Estimated by a model fitted to DFT

{"formula": "monoclinic HfO2", "sg": "P21/c", "case": "I on O's site next to Sc on Hf's site", "xc": "ML-HSE06", "binding energy (positive if they attract) (I_O(+5) + Sc_Hf(+1) → I_O–Sc_Hf(+6)) [eV]": 2.19}
{"formula": "4H-silicon carbide", "sg": "P6₃mc", "case": "complex formed by substitutional Ge on the Si site and Li at an interstitial site (Ge_Si–Liᵢ)", "xc": "ML-predicted HSE06", "binding energy (positive if they attract) (Fermi level at the conduction band's bottom) [eV]": 0.07}